TiCaN [R3m] by ML-r²SCAN+rVV10 -> estimated Eg 0.00 eV
monoclinic Sc₆AlGaN₈ [Pm], N antisite on the Sc site by ML-HSE06 hybrid DFT (remark: further charges may be stable) -> transition level ε(+1/0) measured from the VBM 1.02 eV
Ba4RhAsI2 [P2/m] by ML-HSE06 hybrid DFT -> estimated Eg 1.51 eV
amorphous Ta55Zn30Ge8Si7 oxide by ML-r2SCAN meta-GGA (remark: a learned potential made the glass) -> dielectric constant κ (static) 15.1
LaYW2N6 [Pc], (11-1) surface, from the bulk band edges by ML-r2SCAN meta-GGA -> ionization potential (IP) 5.09 eV
tetragonal Mg₂IrAg [P4/mmm] by ML-r2SCAN meta-GGA -> room-temperature resistivity 5.5 μΩ·cm
orthorhombic IrPt₂Au₃In₄ [Amm2] by ML-r2SCAN meta-GGA -> bulk elastic modulus 139 GPa
cubic Cd₃HgS₄ [P4̄3m], S antisite on the Hg site by ML-HSE06 hybrid DFT (remark: further charges may be stable) -> transition level ε(+1/0) measured from the VBM 0.72 eV
Mg3MnTe4 [P-43m], interstitial Te, in the growth that favours it most by ML-r²SCAN+rVV10 with HSE06 band edges (remark: further charges may be stable) -> defect formation energy E^f for a mid-gap Fermi level 1.63 eV
Al₀.₆Si₀.₄O₁.₄₃₄N₀.₁₇₇ glass by ML-r²SCAN with HSE06's shift (remark: a learned potential made the glass; this method failed a lab check) -> estimated Tauc optical gap 5.75 eV
monoclinic K₂TaTcO₅F [P2₁] by ML-HSE06 hybrid DFT -> estimated Eg 2.41 eV
Ge(100) with a ScSn₂ overlayer by ML-r²SCAN with HSE06 band edges (remark: this method failed a lab check) -> n-type Schottky barrier 0.21 eV